Surrogate-model predictions

Ta (110) deposited on CdF2 (110) was studied in ML-r2SCAN+rVV10 (remark: this method failed a lab check: a work of adhesion's change between two substrates), where its separation work equals 2.68 J/m².

RuAl (100) on CuAl (001) was studied in ML-r2SCAN+rVV10, where its ideal work of separation (W_sep) equals 4.68 J/m².

ThRh3 (100) on SrBi2O4 (100) was studied in ML-r2SCAN+rVV10 (remark: this method failed a lab check: work of separation), where its ideal work of separation (W_sep) equals 1.2 J/m².

Within ML-r2SCAN+rVV10, Immm Sr2PdO3(001) on P-6m2 InSe(0001) is found to have an ideal work of separation (W_sep) of 0.43 J/m².

Within ML-r2SCAN+rVV10, MgSiAs2 (001) on PrOCl (001) is found to have an ideal work of separation (W_sep) of 0.45 J/m².

Within ML-r2SCAN+rVV10, CoPt (100) on Mg2Si (111) (remark: this method failed a lab check: work of separation) is found to have an ideal work of separation (W_sep) of 2.97 J/m².

Gd2BiO2 (001) on RbN3 (001) was studied in ML-r2SCAN+rVV10 (remark: this method failed a lab check: work of separation), where its ideal work of separation (W_sep) equals 1.53 J/m².

Pb (001) deposited on Nb2C (01−11) was studied in ML-r2SCAN+rVV10 (remark: this method has passed no lab check, and failed one on pairs that react), where its separation work equals 1.77 J/m².

Al (001) deposited on Sr-ended SrZrO3 (010) was studied in ML-r2SCAN+rVV10 (remark: this method failed a lab check: a work of adhesion's change between two substrates), where its separation work equals 1.06 J/m².

Within ML-r2SCAN+rVV10, TiAl (101) deposited on BaWO4 (101) (remark: this method failed a lab check: a work of adhesion's change between two substrates) is found to have a separation work of 0.66 J/m².

Within ML-r2SCAN+rVV10, LaRh (010) on Os (0001) is found to have an ideal work of separation (W_sep) of 3.06 J/m².

P-6m2 WC(10-10) on R-3m MgAl2Se4(0001) was studied in ML-r2SCAN+rVV10 (remark: this method failed a lab check: work of separation), where its ideal work of separation (W_sep) equals 0.5 J/m².